According to ML-r2SCAN meta-GGA, B4Ca2Ru3Zn (#115) has an energy of the lowest plasmon mode of 15.3 eV.

At the ML-r2SCAN meta-GGA level, Zr3Ti8Ag2Mo6Rh (P-3m1) shows an energy of the lowest plasmon mode of 11.3 eV.

According to ML-r2SCAN meta-GGA, SnNbPd6 (P4/mmm) has an energy of the lowest plasmon mode of 13.0 eV.

According to ML-r2SCAN meta-GGA, Ge2MnSb (#225) has an energy of the lowest plasmon mode of 16.2 eV.

At the ML-r2SCAN meta-GGA level, AuCaGaSr (#38) shows an energy of the lowest plasmon mode of 9.8 eV.

At the ML-r2SCAN meta-GGA level, Co4FeLa3 (#59) shows an energy of the lowest plasmon mode of 11.2 eV.

At the ML-r2SCAN meta-GGA level, Ga8KPd4 (#139) shows an energy of the lowest plasmon mode of 13.5 eV.

According to ML-r2SCAN meta-GGA, In6Rh5Zn (#146) has an energy of the lowest plasmon mode of 12.9 eV.

According to ML-r2SCAN meta-GGA, Zn2InCuPt4 (P3) has an energy of the lowest plasmon mode of 14.7 eV.

According to ML-r2SCAN meta-GGA, Ga2O6Ta3Te (#38) has an energy of the lowest plasmon mode of 4.3 eV.

According to ML-r2SCAN meta-GGA, La2Ni6SnZn (#12) has an energy of the lowest plasmon mode of 12.5 eV.

According to ML-r2SCAN meta-GGA, Ga12MgRu4 (#38) has an energy of the lowest plasmon mode of 16.5 eV.

At the ML-r2SCAN meta-GGA level, AsGa2Ti5 (#38) shows an energy of the lowest plasmon mode of 17.9 eV.

According to ML-r2SCAN meta-GGA, Al5In6Mg2Y6 (#160) has an energy of the lowest plasmon mode of 13.0 eV.

At the ML-r2SCAN meta-GGA level, NiRh6Sn (#123) shows an energy of the lowest plasmon mode of 18.7 eV.

At the ML-r2SCAN meta-GGA level, PtCuSn (P4/nmm) shows an energy of the lowest plasmon mode of 14.1 eV.

According to ML-r2SCAN meta-GGA, CaGe6Hf6 (#191) has an energy of the lowest plasmon mode of 17.5 eV.

According to ML-r2SCAN meta-GGA, Co7Li9Ni6 (#194) has an energy of the lowest plasmon mode of 9.0 eV.

At the ML-r2SCAN meta-GGA level, C2SnTeY4 (#187) shows an energy of the lowest plasmon mode of 13.8 eV.

According to ML-r2SCAN meta-GGA, As2PdSc6 (#189) has an energy of the lowest plasmon mode of 14.9 eV.

According to ML-r2SCAN meta-GGA, AgCa3Ge2Sn3 (#189) has an energy of the lowest plasmon mode of 12.8 eV.

At the ML-r2SCAN meta-GGA level, Be2Ga2Mo3Ta (#156) shows an energy of the lowest plasmon mode of 20.6 eV.

At the ML-r2SCAN meta-GGA level, In3Mn13 (#69) shows an energy of the lowest plasmon mode of 13.6 eV.

At the ML-r2SCAN meta-GGA level, AlW2 (#139) shows an energy of the lowest plasmon mode of 21.9 eV.

According to ML-r²SCAN+rVV10, Er5S4Sb (#12) has an energy of the lowest plasmon mode of 17.1 eV.

At the ML-r2SCAN meta-GGA level, CrIn2Ir3Si4 (#115) shows an energy of the lowest plasmon mode of 19.9 eV.

At the ML-r2SCAN meta-GGA level, Mg3Al3Ga4Si2 (Cm) shows an energy of the lowest plasmon mode of 14.4 eV.

According to ML-r2SCAN meta-GGA, Au7Ca3Co3Y9 (#146) has an energy of the lowest plasmon mode of 11.6 eV.

At the ML-r2SCAN meta-GGA level, Al2CaIrRh (#129) shows an energy of the lowest plasmon mode of 14.7 eV.

According to ML-r2SCAN meta-GGA, Mg3Ni2Pd (#227) has an energy of the lowest plasmon mode of 11.4 eV.

At the ML-r2SCAN meta-GGA level, Ir2MgOs2Ta5Ti (#123) shows an energy of the lowest plasmon mode of 18.9 eV.

At the ML-r2SCAN meta-GGA level, CeCu2Ge2 (#139) shows an energy of the lowest plasmon mode of 15.2 eV.